Estimates for ideal, clean interfaces

trigonal Sc₂C(0001) on hexagonal Nb₃S₄(112̄0) | ML-estimated r²SCAN+rVV10 | W_sep: 2.48 J m⁻²
cubic FeRh(100) on β-Mo₂N(001) | ML-estimated r²SCAN+rVV10 | W_sep: 4.63 J m⁻²
hexagonal Ru(0001) on antifluorite Ir₂P(100) | ML-estimated r²SCAN+rVV10 | W_sep: 5.52 J m⁻²
Al(111) on PbF2(110) (fluorite structure) | ML-estimated r²SCAN+rVV10 (remark: this method failed a lab check: a work of adhesion's change between two substrates) | W_sep: 0.76 J m⁻²
Im-3m Mo(110) on P6/mmm AlB2(10-12) | ML-estimated r²SCAN+rVV10 | W_sep: 4.02 J m⁻²
hcp Lu(0001) on rhombohedral InSe(0001) | ML-estimated r²SCAN+rVV10 (remark: this method failed a lab check: work of separation) | W_sep: 2.06 J m⁻²
B2 TiRe(100) on tetragonal TiSb₂(101) | ML-estimated r²SCAN+rVV10 | W_sep: 3.91 J m⁻²
P-43m Cu3VS4(110) on P21/m ZrS3(001) | ML-estimated r²SCAN+rVV10 | W_sep: 0.58 J m⁻²
trirutile MgSb₂O₆(101) on monoclinic HfO₂(101̄) | ML-estimated r²SCAN+rVV10 | W_sep: 1.51 J m⁻²
Im-3m Mo(110) on P63/mmc Nb2GaC(0001) | ML-estimated r²SCAN+rVV10 | W_sep: 5.27 J m⁻²
I4/mcm Hf2Ge(211) on Fd-3m C(110) | ML-estimated r²SCAN+rVV10 (remark: this method failed a lab check: work of separation) | W_sep: 4.46 J m⁻²
tetragonal NbTe₄(100) on cubic K₂PtCl₆(100) | ML-estimated r²SCAN+rVV10 (remark: this method failed a lab check: work of separation) | W_sep: 0.2 J m⁻²
Im-3m Nb(110) on Fmmm Cs2P3(001) | ML-estimated r²SCAN+rVV10 (remark: this method failed a lab check: work of separation) | W_sep: 0.34 J m⁻²
orthorhombic ScGe(111) on hexagonal Ho(101̄1) | ML-estimated r²SCAN+rVV10 | W_sep: 2.27 J m⁻²
I4/m Hf5Te4(110) on Fm-3m MgS(100) | ML-estimated r²SCAN+rVV10 (remark: this method failed a lab check: work of separation) | W_sep: 0.77 J m⁻²
I4/mcm Ta2B(001) on P63/mmc Os(0001) | ML-estimated r²SCAN+rVV10 | W_sep: 5.87 J m⁻²